Pmn21 Cu2HgSiS4(110) on Pa-3 PtP2(100) | ML-r²SCAN+rVV10 (remark: this method failed a lab check) | W_sep 0.8 J/m^2
Pm-3m BaZrO3(110) on P-1 Ca2V2O7(101) | ML-r²SCAN+rVV10 (remark: this method failed a lab check) | W_sep 1.1 J/m^2
GaN(110) (F4̄3m) on top of BaTiO₃(010) (Amm2) | ML-r²SCAN+rVV10 (remark: this method failed a lab check) | W_sep 1.4 J/m^2
CuAlO₂(011̄2) (R3̄m) on top of CuGaSe₂(101) (I4̄2d), coincidence cell 2 | ML-r²SCAN+rVV10 (remark: this method failed a lab check) | W_sep 0.5 J/m^2
Pa-3 RuS2(100) on Im-3m Mo(110) | ML-r²SCAN+rVV10 (remark: this method failed a lab check) | W_sep 3.4 J/m^2
BaZrO₃(100) (Pm3̄m) on top of ZrSiO₄(100) (I4₁/amd) | ML-r²SCAN+rVV10 (remark: this method failed a lab check) | W_sep 1.3 J/m^2
BiTi₈O₇(010) (Cmmm) on top of YScO₃(100) (Pnma) | ML-r²SCAN+rVV10 (remark: this method failed a lab check) | W_sep 1.6 J/m^2
Pnma MoO3(100) on Fd-3m ZnAl2O4(100) | ML-r²SCAN+rVV10 (remark: this method failed a lab check) | W_sep 1.1 J/m^2
Gd₂BiO₂(001) (I4/mmm) on top of TaB₂(0001) (P6/mmm) | ML-r²SCAN+rVV10 (remark: this method failed a lab check) | W_sep 3.6 J/m^2
R-3m Y2C(10-14) on Pm-3m KMgF3(110) | ML-r²SCAN+rVV10 (remark: this method failed a lab check) | W_sep 0.8 J/m^2
Ni(100) (Fm3̄m) on top of ZnTe(110) (F4̄3m) | ML-r²SCAN+rVV10 (remark: this method failed a lab check) | W_sep 2.0 J/m^2
CuAlTe₂(110) (I4̄2d) on top of BP(110) (F4̄3m) | ML-r²SCAN+rVV10 (remark: this method failed a lab check) | W_sep 1.1 J/m^2
ZnTe(110) (F4̄3m) on top of Nb(110) (Im3̄m) | ML-r²SCAN+rVV10 (remark: this method failed a lab check) | W_sep 2.1 J/m^2
Ibam SiS2(010) on Pbca ZnAs(010) | ML-r²SCAN+rVV10 (remark: this method failed a lab check) | W_sep 0.2 J/m^2
P63/mmc SrIn2P2(0001) on Pnma YF3(010) | ML-r²SCAN+rVV10 (remark: this method failed a lab check) | W_sep 0.4 J/m^2
BN(100) (F4̄3m) on top of ScNi₂(111) (Fd3̄m) | ML-r²SCAN+rVV10 (remark: this method failed a lab check) | W_sep 4.6 J/m^2
V₂AlC(0001) (P6₃/mmc) on top of BaMgF₄(110) (Cmc2₁) | ML-r²SCAN+rVV10 (remark: this method failed a lab check) | W_sep 0.9 J/m^2
Fm-3m PbSe(110) on F-43m BeTe(110) | ML-r²SCAN+rVV10 (remark: this method failed a lab check) | W_sep 0.5 J/m^2
P2/c MgWO4(010) on Cc Cu2SiS3(010) | ML-r²SCAN+rVV10 (remark: this method failed a lab check) | W_sep 0.7 J/m^2
Fm-3m K2O(110) on R-3 La4Ti3O12(10-14) | ML-r²SCAN+rVV10 (remark: this method failed a lab check) | W_sep 1.4 J/m^2
CsF(100) (Fm3̄m) on top of NbRu(101) (P4/mmm) | ML-r²SCAN+rVV10 (remark: this method failed a lab check) | W_sep 1.0 J/m^2
CoSi₂(110) (Fm3̄m) on top of InAs(110) (F4̄3m) | ML-r²SCAN+rVV10 (remark: this method failed a lab check) | W_sep 1.5 J/m^2
PbSe(110) (Fm3̄m) on top of Si(100) (Fd3̄m), coincidence cell 2 | ML-r²SCAN+rVV10 (remark: this method failed a lab check) | W_sep 1.3 J/m^2
R-3 ZnGeO3(0001) on I-42d CuGaSe2(101) | ML-r²SCAN+rVV10 (remark: this method failed a lab check) | W_sep 0.6 J/m^2